Machine-learning estimates, not calculations

[ML-predicted r2SCAN+rVV10] Be(0001) on Sr-ended SrMoO3(001) (cubic perovskite structure) (remark: this method has passed no lab check, and failed one on pairs that react): ideal work of separation = 1.33 J/m2
[ML-predicted r2SCAN+rVV10] I-42d AgAlSe2(101) on P63/mmc InGaO3(11-20): ideal work of separation = 1.48 J/m2
[ML-predicted r2SCAN+rVV10] film of V2GaC(0001) on CuInO2(01-12) (remark: this method failed a lab check: work of separation): ideal work of separation = 2.91 J/m2
[ML-predicted r2SCAN+rVV10] film of Ag(111) on BiFeO3(11-20) (remark: this method failed a lab check: work of separation): ideal work of separation = 0.91 J/m2
[ML-predicted r2SCAN+rVV10] Pm-3m NbIr3(111) on Pm-3m TiIr3(110): ideal work of separation = 4.97 J/m2
[ML-predicted r2SCAN+rVV10] P-62m Pd2Si(10-10) on P-421m BaS3(100) (remark: this method failed a lab check: work of separation): ideal work of separation = 1.25 J/m2
[ML-predicted r2SCAN+rVV10] film of ScPd3(110) on KBr(110) (remark: this method failed a lab check: work of separation): ideal work of separation = 0.68 J/m2
[ML-predicted r2SCAN+rVV10] film of Yb(110) on MgAg(110): ideal work of separation = 1.54 J/m2
[ML-predicted r2SCAN+rVV10] Ni(001)/NaTaO3(120) (remark: this method failed a lab check: a work of adhesion's change between two substrates): ideal work of separation = 1.31 J/m2
[ML-predicted r2SCAN+rVV10] film of Ni2In3(01-11) on TiNb3O6(10-11) (remark: this method failed a lab check: work of separation): ideal work of separation = 0.89 J/m2
[ML-predicted r2SCAN+rVV10] Pm-3m SrZrO3(110) on I-4 ZnAl2Te4(100): ideal work of separation = 0.29 J/m2
[ML-predicted r2SCAN+rVV10] film of TbMg(100) on Er(10-10): ideal work of separation = 2.26 J/m2